# Learned estimates of DFT results for known or invented materials (not first-principles results)

yttrium aluminum vanadium sulfide (Y₃AlVS₇) in P6₃, No. 173 (T = 300 K) was studied in ML-DFT-r2SCAN, where its lattice thermal conductivity equals 2.11 W/m-K. Within ML-DFT-r2SCAN, Al₉Mn₂Sc₇Hf₇Y₁₄ in P4mm, No. 99 is found to have an average speed of sound of 3.03 km s⁻¹.